ML-r2SCAN+rVV10 gives amorphous N63Si37 at 2.994 g/cm³ (remark: a learned potential made the glass) a modulus of elasticity of 269 GPa.

ML-DFT (r2SCAN) predicts that ZrO(SeO3) (Pnma, No. 62) has a static relative permittivity of 12.7.